{"formula": "In0.875Al0.125As0.375P0.625/In0.0625Al0.6875Ga0.25Sb on InP(001)", "xc": "ML-HSE06 + spin-orbit coupling", "remark": "this method failed a lab check", "valence band offset of In0.875Al0.125As0.375P0.625 with respect to In0.0625Al0.6875Ga0.25Sb [eV]": -0.92}